Estimated by a model fitted to DFT

## 4H-SiC, Li interstitial beside a C interstitial
ML-predicted HSE06 results
remark: shallow levels aren't counted
E_C − ε(+1/0): 1.5 eV

## wurtzite AlN, Ca replacing an Al atom paired with interstitial Co
estimated HSE06 results
remark: shallow levels aren't counted
depth of the +2/+1 level below the CBM: 4.81 eV

## monoclinic ZrO2, Zr vacancy paired with a Ni_i interstitial
ML-estimated HSE06 results
remark: shallow levels aren't counted
CBM-referenced depth of ε(-2/-3): 1.88 eV

## Si, substitutional Al dopant paired with the vanadium interstitial
ML-HSE06 hybrid DFT results
remark: shallow levels aren't counted
(+2/+1) charge transition level below the CBM: 1.12 eV